ML-r²SCAN shifted to the HSE06 gap gives Ta4Nb2O15 (I-43d) a refractive index at 589 nm of 2.08.